Estimates from a network trained on simulations for known or invented materials (not simulated directly)

compound; symmetry; theory; mean electron mass [electron masses]
orthorhombic La2YSi6N11; No. 42; ML-r2SCAN meta-GGA; 2.00
AlOF; Pmn21; ML-r2SCAN+U; 0.47
monoclinic B14H16Si2; No. 14; ML-r2SCAN+rVV10; 2.9
Pb26BeS27; P2/m; ML-r2SCAN+rVV10; 0.232
rruffite (Ca2Cu(AsO4)2·2H2O); -; ML-r2SCAN meta-GGA; 20.8
monoclinic RbMgVBr6; No. 5; ML-r2SCAN+U+rVV10; 15.6
cubic YZr3ScN6; No. 229; ML-r2SCAN meta-GGA; 0.276
cubic Ba2LaOsO6; No. 225; ML-r2SCAN meta-GGA; 0.76
monoclinic BaCuGaP2; No. 14; ML-r2SCAN meta-GGA; 0.38
RbCuWTe4; I-4; ML-r2SCAN+rVV10; 0.98
rhombohedral Ca3YNb3O12; No. 146; ML-r2SCAN meta-GGA; 3.4
Cs2MnCl3F3; P-31c; ML-r2SCAN+U; 14.5
monoclinic Cs3Sr2CoH16; No. 15; ML-r2SCAN meta-GGA; 1.64
InSiS3; P-31m; ML-r2SCAN+rVV10; 0.30
K2Li2PuThSe12; C2/c; ML-r2SCAN meta-GGA; 11.8
orthorhombic PrO(NO3); No. 39; ML-r2SCAN+rVV10; 3.6
rhombohedral CaRuF6; No. 166; ML-r2SCAN meta-GGA; 17.8
Ti3WN6; Cmc21; ML-r2SCAN, without spin-orbit coupling, over all directions; 1.22
monoclinic Ga12Sn2GeS21; No. 8; ML-r2SCAN+rVV10; 1.39
monoclinic Mo2O4(P2O7); No. 9; ML-r2SCAN+U; 6.4
monoclinic K3GdF6; No. 14; ML-r2SCAN meta-GGA; 0.77
rhombohedral Sc2HfNbO6; No. 146; ML-r2SCAN+U; 5.7
C30H30Dy2N2O16; P-1; ML-r2SCAN+rVV10; 11.4
K2PuCl5; Pnma; ML-r2SCAN+U+rVV10; 24.2
CuNiON; Pmc21; ML-r2SCAN meta-GGA; 1.08
orthorhombic C34H30N4S2; No. 22; ML-r2SCAN+rVV10; 5.2
Cs2Cu(TeO4)2; P-1; ML-r2SCAN meta-GGA; 5.2
cubic NaAg3TiSe4; No. 215; ML-r2SCAN+rVV10; 1.94
RaY4Sc2O10; P-1; ML-r2SCAN+rVV10; 1.28
rhombohedral ScTiO3; No. 148; ML-r2SCAN+U; 4.7
tetragonal NaAlTi2O6; No. 107; ML-r2SCAN, without spin-orbit coupling, over all directions; 1.84
orthorhombic SiSF8; No. 38; ML-r2SCAN+rVV10; 4.7